Surrogate-model predictions

Formula	Space group	Case	Functional	Remark	Transition level above valence band (+2/+1) [eV]
quartz (SiO2)	P3221	Re–B defect pair (Re(Si)–B(Si))	estimated DFT-HSE06	shallow levels aren't counted	1.52